Estimated by a model fitted to DFT

Compound & Functional & Remark & Work of separation [J/m²] \\
\hline
orthorhombic ScSi(010) on cubic GaP(100) & ML-predicted r2SCAN+rVV10 & this method failed a lab check: work of separation & 2.1 \\
CsCl-type TbZn(110) on tetragonal BaO$_2$(001) & ML-predicted r2SCAN+rVV10 & this method failed a lab check: work of separation & 4.2 \\
P-3m1 CaI2(0001) on R-3m KErS2(10-14) & ML-predicted r2SCAN+rVV10 & - & 0.2 \\
rhombohedral Fe$_2$O$_3$(10$\bar{1}$1) on orthorhombic ThS$_2$(011) & ML-predicted r2SCAN+rVV10 & - & 1.4 \\
P63mc MoN(10-11) on Pnma SrRuO3(100) & ML-predicted r2SCAN+rVV10 & - & 3 \\
bcc Nb(100) on tetragonal BaTiO$_3$(100) & ML-predicted r2SCAN+rVV10 & this method failed a lab check: work of separation & 2.9 \\
hexagonal Pt$_2$Si$_3$(0001) on orthorhombic W$_2$C(101) & ML-predicted r2SCAN+rVV10 & - & 4.1 \\
monoclinic NbSe$_3$(10$\bar{1}$) on cubic LaH$_2$(111) & ML-predicted r2SCAN+rVV10 & - & 1.6 \\
half-Heusler LiAlSi(110) on tetragonal GeO$_2$(110) & ML-predicted r2SCAN+rVV10 & - & 1.3 \\
P63/mmc C(0001) on Fm-3m CaTe(100) & ML-predicted r2SCAN+rVV10 & this method failed a lab check: work of separation & 0.2 \\
tetragonal AlGaAs$_2$(100) [zincblende (110)] on orthorhombic MgSiN$_2$(010) & ML-predicted r2SCAN+rVV10 & - & 1 \\
P63mc MoN(10-10) on Fm-3m CaSe(100) & ML-predicted r2SCAN+rVV10 & this method failed a lab check: work of separation & 0.8 \\